{"compound": "cubic BaMn2SnPd2", "space_group": "Pm-3m, #221", "method": "ML-DFT-r2SCAN", "room-temperature resistivity [micro-ohm cm]": 42.4}
{"compound": "PdBi2 contact to ML MoSe2", "method": "ML-r2SCAN+rVV10", "work per unit area to rigidly separate the interface [J/m²]": 0.36}
{"compound": "Na4Ta3NbN8", "space_group": "R-3m", "method": "ML-r2SCAN, quasi-harmonic to first order", "r²SCAN orientation-averaged coefficient of linear thermal expansion at room temperature [ppm/K]": 14.8}
{"compound": "FeGa2Al", "space_group": "P42nm", "system": "(110) surface", "method": "ML-DFT-r2SCAN", "ionization potential (IP) [eV]": 4.47}
{"compound": "tetragonal Co6Pb2PF", "space_group": "P4/mmm, #123", "method": "ML-r2SCAN+rVV10", "enthalpy of formation [eV atom⁻¹]": -0.19}
{"compound": "monoclinic KLuGe2O6", "space_group": "C2/c, #15", "method": "ML-DFT-r2SCAN", "hole effective mass [mₑ]": 4.7}
{"compound": "orthorhombic CsKMg2F6", "space_group": "Cmcm, #63", "method": "ML-DFT-HSE06", "high-frequency dielectric constant ε_∞": 2.05}
{"compound": "a-Al0.5Er0.5Si1.09Ta0.27/4H-SiC interface", "method": "ML-r2SCAN with hybrid band edges", "remark": "a learned potential made the glass; this method failed a lab check; 4f levels left out", "electron injection barrier [eV]": 0.13}
{"compound": "amorphous Ni26Si43Zr31", "method": "ML-DFT-r2SCAN", "remark": "a learned potential made the glass; the modulus is about 15% above a fully relaxed glass's", "Young's modulus [GPa]": 151}
{"compound": "orthorhombic Y3Ge5(011)/WRuAs(110) [F-43m] Schottky contact", "method": "ML-r2SCAN+rVV10 with HSE06 band edges", "remark": "this method failed a lab check", "n-type Schottky barrier height [eV]": 0.56}
{"compound": "GaN(000-1)/CoSn2 interface", "method": "ML-DFT-r2SCAN", "specific interface energy γ_i [J/m²]": 1.27}
{"compound": "triclinic NaN2SbO8", "space_group": "P1, #1", "method": "ML-DFT-r2SCAN", "bulk modulus B_0 [GPa]": 24.3}
{"compound": "BaMo(GeO4)2", "space_group": "P-3", "method": "ML-r2SCAN+U", "enthalpy of formation [eV atom⁻¹]": -2.17}
{"compound": "amorphous Al48La41Hf11 oxide", "method": "ML-r2SCAN+rVV10", "remark": "a learned potential made the glass", "Young's modulus [GPa]": 102}
{"compound": "a-GeO/ML MoSe2 interface", "method": "ML-r2SCAN with hybrid band edges", "remark": "a learned potential made the glass; this method failed a lab check", "electron injection barrier [eV]": 1.16}
{"compound": "VTe2 contact to ML MoSSe (S side down)", "method": "ML-r2SCAN+rVV10", "work per unit area to rigidly separate the interface [J/m²]": 0.30}